| Crystal | Symmetry | System | Functional | Remark | Result |
|---|---|---|---|---|---|
| monoclinic Na₅O₃₀V₁₂ | No. 10 | - | ML-r²SCAN | - | formation energy -2.53 eV/atom |
| orthorhombic AgCdInS₃ | No. 20 | palladium replacing silver, in the growth environment that most promotes this defect | ML-r2SCAN+rVV10 with HSE06 band edges | further charges may be stable | midgap formation energy 1.17 eV |
| CoSO3·2H2O | P21/c | - | ML-r2SCAN+U | - | predicted energy gap 3.69 eV |
| rhombohedral Ag₂AsAu₂P₃Sr₄ | No. 160 | - | ML-r2SCAN+rVV10 | - | predicted energy gap 0.00 eV |
| orthorhombic La₂Pd₈Sb(102) surface | No. 38 | - | ML-r²SCAN | - | vacuum work function 3.92 eV |
| MnS2O5 | C2/c | - | ML-r2SCAN+U | without LO-TO splitting | maximum zone-center phonon frequency (no LO-TO splitting) 1145 cm⁻¹ |
| cubic HfMg₂Pd₂Zn₂Zr | No. 225 | - | ML-r²SCAN | - | formation energy -0.45 eV/atom |
| PdAuZn4 | C2/m | - | ML-r²SCAN | - | bulk modulus B 128 GPa |
| Na4Hg8Br9Cl3 | P4/nmm | (001) surface | an ML model of the study of adsorption in HSE06+D4 (starting from r2SCAN's structures) | - | HSE06-D4 adsorption energy of OH 1.71 eV |
| orthorhombic CrHfO₅ | No. 62 | - | ML-HSE06 | - | optical permittivity ε_opt 3.68 |
| trigonal Hf₂O₄PRb₃(202̄1) surface | No. 164 | - | ML-r²SCAN | - | IP 2.28 eV |
| largely disordered IrSc on amorphous HfO2 with 4.5 O/nm² between them | - | - | ML-r²SCAN | a learned potential made the glass; this method failed a lab check | metal gate effective work function 3.86 eV |
| CuHgAlTe3 | C2221 | interstitial B | an ML model of the study of a defect (r2SCAN+rVV10, against HSE06's band edges) | further charges may be stable | formation energy of the defect with the Fermi level at mid-gap, under growth conditions that favour it 3.33 eV |
| rhombohedral Cr₃S₈ScSr₂ | No. 166 | - | ML-r²SCAN | without LO-TO splitting | maximum zone-center phonon frequency (no LO-TO splitting) 364 cm⁻¹ |
| TiSb2 on 6H-SiC(0001) | - | - | ML-r²SCAN | - | interface energy 1.71 J m⁻² |
| melt-quenched amorphous tungsten-aluminum-zinc (67 at.% W, 17 at.% Al and 16 at.% Zn) | - | - | ML-r²SCAN | a learned potential made the glass; the modulus is about 15% above a fully relaxed glass's | Young's modulus (Y) 191 GPa |